Estimates, from a fitted model

Columns: ML-estimated elastic modulus [GPa]; ML-estimated Debye temperature [kelvin]; ML-estimated atomic volume [Å³/atom]
Al5Pt4Mo, 200 320 14.6
CeAl0.24Ni4.76 (No. 191), 180 380 13.8
Na4P24, 35 290 22
Er0.97Lu0.03, 70 190 31
ZrCo5, 190 390 12.9
Al0.78Sc0.22N, 250 800 11.0
Hf0.8Mo0.2C, 450 570 12.0
Zn1.5Sn0.5N2, 180 460 12.4
Eu0.22Ta0.33Mn0.441Fe0.009 (P63/mmc), 120 250 18.8
AgCaPO4, 90 400 12.9
Y0.93La0.07 (No. 194), 58 230 33
CN2V4, 380 700 9.8
Ni0.42Cu0.58, 170 390 11.4
Ho3NbTe7, 71 190 28
Lu2Tm2Ge6Sc2O21, 160 450 12.8
V2InB, 210 450 13.4
Zn8Fe5 (No. 217), 130 350 13.4
ZrSeNO, 80 290 17.4
V2Ge0.7P0.3C, 290 580 11.5
CaSn6, 49 190 27
V0.85S0.15 (No. 229), 210 450 13.3
HfCu2, 140 280 15.0
Ti0.28V0.72C, 470 940 9.5
CaMgN2, 140 570 13.5
Ti0.93In0.07, 120 380 17.7
ZnSNi2Sb2 (No. 216), 120 300 17.8
Cr4Al, 250 580 12.4
Nb0.22Co2.78 (No. 194), 220 430 11.6
TiGeO4 (Pbcn), 300 720 9.7
Mn2.07Co1.04Al0.15Ga0.85 (No. 216), 200 430 12.6
Al0.8Co6.32W0.8536Rb0.0264, 250 430 11.7
Sc2SnCo, 120 330 19.1